Neural-network predictions for possibly hypothetical materials (not simulated directly):

Q: What does ML-r2SCAN+rVV10 give for C12H12CoO6(010) surface in P21/c?
A: The ionization energy is 4.62 eV.

Task: estimate the ML model of a dielectric-dependent hybrid with spin–orbit coupling result for the β-AlGaO3/β-In0.5Al1.5O3 interface grown on β-Ga2O3(−201) (remark: this method failed a lab check).
Answer: hole barrier from the first layer into the second -0.14 eV

Q: What does ML-DFT (r2SCAN) give for Hf3Zr2Ti5O20 in Cmm2?
A: The static dielectric constant is 71.

Task: estimate the ML-r2SCANh result for CuAl2Cr3S8 in R3m.
Answer: formation energy -1.14 eV per atom

Q: What does ML-DFT (r2SCAN) give for RaTa2O6 in Cmcm?
A: The electronic permittivity by r2SCAN is 4.62.

Q: What does ML-r2SCAN+rVV10 give for Ca6GaSb2 in P-62m?
A: The formation energy is -0.82 eV per atom.

Q: What does ML-DFT (r2SCAN) give for Ca2BiTaO6 in P21?
A: The bulk modulus is 110 GPa.

Task: estimate the ML-DFT (r2SCAN) result for amorphous As25Ba27Hf48 (remark: a learned potential made the glass).
Answer: static dielectric constant 16.5

Q: What does ML-DFT (r2SCAN) give for C16H16N2 in P21/c?
A: The mean linear thermal expansion at 300 K is 23.3 ppm/K.

Task: estimate the ML-DFT (r2SCAN) result for NaTa3MnI2O14(100) surface in P-1.
Answer: ionization energy 5.32 eV

Task: estimate the ML-r2SCAN+rVV10 result for a film of Cu3TaSe4(110) (P-43m) on Ga2AsP(100) (P-4m2) [zincblende (110)] (remark: this method failed a lab check).
Answer: work of separation 0.77 J/m²

Task: estimate the ML-r2SCAN with HSE06's shift result for amorphous Zr71Hf29 oxynitride with 8% N (remark: a learned potential made the glass; this method failed a lab check).
Answer: predicted Tauc gap 4.15 eV

Task: estimate the ML-DFT (r2SCAN) result for the (321) surface of Li3Hf9Ta3Cu13Ru12 in Im-3m.
Answer: surface energy 2.27 J/m²

Q: What does ML-DFT (r2SCAN) give for Ti6Bi2H4Ru5Pt in R3m?
A: The predicted band gap is 0.00 eV.

Q: What does ML-r2SCAN0 give for Rb4Sr4GeC3O12F4 in P-6m2 (remark: without LO-TO splitting)?
A: The highest zone-center phonon is 1541 cm⁻¹.

Q: What does ML-hybrid DFT (HSE06) give for the point defect Se_S in BaY2S4 in Pnma (remark: further charges may be stable)?
A: The transition level above valence band (+1/0) is 0.10 eV.

Q: What does ML-r2SCAN+rVV10 on a learned potential's paths give for Zn migration by the vacancy mechanism in ZnPdNi in P-6m2 (path: the easiest)?
A: The migration barrier is 0.69 eV.

Q: What does ML-DFT (r2SCAN) give for AlGaN2(000-1) covered by V?
A: The interface energy is -0.58 J/m².

Q: What does ML-hybrid DFT (HSE06) give for amorphous Si41Se17S22Te20 (remark: a learned potential made the glass)?
A: The predicted gap without tail states is 2.47 eV.

Task: estimate the ML-HSE06+D3 result for HgIn2Te4 in I-4.
Answer: predicted band gap 1.30 eV

Q: What does ML-hybrid DFT (HSE06) give for HfTi2O6 in Pbcn?
A: The predicted band gap is 4.82 eV.

Q: What does ML-DFT (r2SCAN) give for K6SeS2 in Immm?
A: The electronic permittivity is 3.01.

Task: estimate the ML-hybrid DFT (HSE06) result for amorphous Ge29Ga7Se64 (remark: a learned potential made the glass).
Answer: predicted gap without tail states 2.15 eV

Task: estimate the ML-DFT (r2SCAN) result for the crystalline HfCrN2/amorphous ZrO2 interface, with 2 interfacial O atoms per nm² (remark: a learned potential made the glass; this method failed a lab check).
Answer: effective work function 3.93 eV

Task: estimate the ML-DFT (r2SCAN) result for SiO2/HfO2 (amorphous, oxide dipole layer with Ca/Tc = 50/50) (remark: a learned potential made the glass; this method failed a lab check; the HfO2 is largely crystalline).
Answer: threshold shift -0.570 V

Q: What does ML-hybrid DFT (HSE06) give for Sr3Ta2TeO9 in P-3m1?
A: The predicted band gap is 0.71 eV.

Task: estimate the ML-HSE06 with spin–orbit coupling result for the In0.625Al0.375As0.3125P0.6875/Al0.375In0.625P interface grown on In0.375Al0.625As(110) (remark: this method failed a lab check).
Answer: electron barrier from the first layer into the second 0.09 eV

Q: What does ML-r2SCAN+U give for the (Nb_Co + Co_Nb) defect complex in SrCo2(NbO4)2 in R-3 (charge: 0)?
A: The energy to exchange two nearby atoms is 2.68 eV.

Task: estimate the ML-DFT (r2SCAN) result for Y5AlSi5 in Cmcm.
Answer: shear modulus 64 GPa

Task: estimate the ML-r2SCAN+rVV10 with HSE06 band edges result for TiGe2(010) (Fddd) deposited on RbLuSe2(0001) (R-3m) (remark: this method failed a lab check).
Answer: electron barrier 2.65 eV

Q: What does ML-DFT (r2SCAN) give for MgTi6VCoRu9(101) surface in C2/m?
A: The work function is 4.08 eV.

Task: estimate the ML-HSE06 with spin–orbit coupling result for the In0.25Ga0.75P0.375Sb0.625/Al0.5625In0.4375As interface grown on AlP0.25Sb0.75(001) (remark: this method failed a lab check).
Answer: hole barrier from the first layer into the second 0.61 eV